junction between Mg₀.₂₅Zn₀.₇₅Se and Al₀.₀₆₂₅Ga₀.₉₃₇₅As₀.₃₇₅Sb₀.₆₂₅, (110) orientation, at the in-plane lattice constant of GaAs
functional: ML-HSE06 with spin–orbit coupling
remark: this method failed a lab check
electron barrier from the first layer into the second layer: -0.06 eV

K3NpO4(OH)2·3H2O in C2/c
functional: ML-hybrid DFT (HSE06)
estimated bandgap energy: 3.76 eV

orthorhombic K₂HgSnTe₂S₂ in Fmm2, orthorhombic
functional: ML-hybrid DFT (HSE06)
optical permittivity ε_opt: 5.89

cubic RhSeCl in F-43m, cubic
functional: ML-DFT (r2SCAN)
modulus of elasticity in shear: 20.3 GPa

orthorhombic VB(001) on an orthorhombic GeS(100) substrate
functional: ML-r2SCAN+rVV10
remark: this method failed a lab check
ideal work of separation: 2.28 J m⁻²

K2Ba(CO3)2 in R-3m
functional: ML-DFT (r2SCAN)
enthalpy of formation: -2.13 eV/atom

monoclinic Ru₃In₂Si₃ in P2, monoclinic, native Ru interstitial (Ruᵢ)
functional: ML-hybrid DFT (HSE06)
remark: further charges may be stable
ε(0/1+) − Ev: 0.16 eV

orthorhombic LiCl₃O₈ in Pnc2, orthorhombic
functional: ML-DFT (r2SCAN)
hole eff. mass: 7.5 m₀